| compound | symmetry | method | interband part of Im ε(ω) at a photon energy of 1 eV |
|---|---|---|---|
| rhodium thorium telluride RhTh₃Te₂ | C2/m | ML-r2SCAN+rVV10 | 21.2 |
| Ca-Ag-Au compound Ca₃Ag₂Au | Cmmm | ML-r²SCAN | 3.08 |
| Ce₃Ho₆Hf₃CoIr₂ | I4/mmm | ML-r²SCAN | 36.3 |
| cesium zirconium tin selenide Cs₂ZrSnSe₄ | P2/m | ML-r2SCAN+rVV10 | 1.76 |
| Ba-Sc-In compound Ba₃Sc₄In₆ | Amm2 | ML-r²SCAN | 31.1 |
| thallium zinc copper germanide TlZnCuGe₃ | I4mm | ML-r²SCAN | 45.2 |
| SrLaZnSi | F-43m | ML-r²SCAN | 18.8 |
| Ca-Au-Sn compound CaAu₃Sn₄ | P4/mmm | ML-r²SCAN | 40.6 |
| EuNi5Y | R-3m | ML-r²SCAN | 45.8 |
| Si₆PdPt | Pm3̄ | ML-r²SCAN | 31.3 |
| Zr-Ir-Sn compound Zr₆IrSn₂ | P6̄2m | ML-r²SCAN | 26.0 |
| GdNbCo5Pt2 | P63/mmc | ML-r²SCAN | 39.6 |
| Rb3Sn4F12 | Im-3 | ML-r²SCAN | 0.116 |
| Mg-Tl-Ga compound Mg₃TlGa | P2₁/m | ML-r²SCAN | 67 |
| ZrRhPdGe | I-4m2 | ML-r²SCAN | 28.9 |
| ordered YMg₀.₅Zn₁.₅ | P3̄m1 | ML-r²SCAN | 30.0 |